Estimated by a model fitted to DFT

When lead(001) on a niobium nitride (001) substrate is calculated with surrogate r2SCAN+rVV10 (remark: this method has passed no lab check, and failed one on pairs that react), the interfacial work of separation is 0.95 J m⁻². We ran surrogate r2SCAN+rVV10 on Cr3C(011) (Pnma) on a palladium monosilicide (101) (Pnma) substrate and found that its interfacial work of separation is 3.5 J m⁻².